Learned estimates of DFT results (not simulated directly).

ML-DFT (r2SCAN) run on LaBeSi2Mo2 (No. 191) finished: formation energy = -0.41 eV/atom
ML-DFT (r2SCAN) run on LaThZn17 (No. 160) finished: formation energy = -0.26 eV/atom
ML-r2SCAN+rVV10 run on Y2NI2Cl (C2/m) finished: formation energy = -1.99 eV/atom
ML-r2SCAN+rVV10 run on BaCaHgP2 (No. 102) finished: formation energy = -0.98 eV/atom
ML-DFT (r2SCAN) run on Sr3Ru4O16 (No. 220) finished: formation energy = -1.46 eV/atom
ML-DFT (r2SCAN) run on La5Si3Ge6Ru3 (No. 107) finished: formation energy = -0.80 eV/atom
ML-DFT (r2SCAN) run on LaIrF6 (No. 163) finished: formation energy = -2.95 eV/atom
ML-DFT (r2SCAN) run on LiTiMo15S31 (No. 1) finished: formation energy = -0.96 eV/atom
ML-r2SCAN+rVV10 run on Zn3TeO6 (No. 80) finished: formation energy = -1.48 eV/atom
ML-DFT (r2SCAN) run on YNiBi6 (P4/mmm) finished: formation energy = -0.12 eV/atom
ML-r2SCAN+rVV10 run on C25H30Ag2B2F8N10O2 (No. 1) finished: formation energy = -0.43 eV/atom
ML-hybrid DFT (HSE06) run on Cd2ZnO3 (No. 44) finished: formation energy = -1.15 eV/atom